# Output of a DFT surrogate for known or invented materials

We ran ML-DFT-r2SCAN on AuSbTi6 in Pm-3, No. 200 and found that its imaginary part of the dielectric constant due to interband transitions at 2 eV is 20.2.

We ran ML-DFT-r2SCAN on Ag3Mg4Pt2 in P-3m1, No. 164 and found that its imaginary part of the dielectric constant due to interband transitions at 2 eV is 5.95.

We ran ML-DFT-r2SCAN on LiZn13 in Fm-3c, No. 226 and found that its imaginary part of the dielectric constant due to interband transitions at 2 eV is 44.1.

When TaLa2SnIr in P4/mmm is calculated with ML-r2SCAN+rVV10, the imaginary part of the dielectric constant due to interband transitions at 2 eV is 18.8.